Surrogate-model predictions for known or invented materials (not simulated directly).

R-3m PtCoO2(11-20) on a Fm-3m PbS(100) substrate / ML-r2SCAN+rVV10 (remark: this method failed a lab check) / work of separation 1.39 J/m²
crystalline SnTc on amorphous ZrO2 with 7 O/nm² between them / ML-DFT (r2SCAN) (remark: a learned potential made the glass; this method failed a lab check) / effective work function 4.77 eV
AlNaFr2H6 [Fm-3m] / ML-hybrid DFT (HSE06) / electronic permittivity 3.46
Cu2GaAlO4 [R-3m], (10-14) surface / ML-DFT (r2SCAN) / surface energy 1.20 J/m²